Surrogate-model predictions

formula  method  interfacial work of separation [J/m²]
cubic Ba₃SnO(110)/monoclinic Sr₂Ru₃O₁₀(101̄) interface  ML-predicted r2SCAN+rVV10  2.14
P63/mcm Sc5Si3(0001) on P63/mmc Cd(0001)  ML-predicted r2SCAN+rVV10  2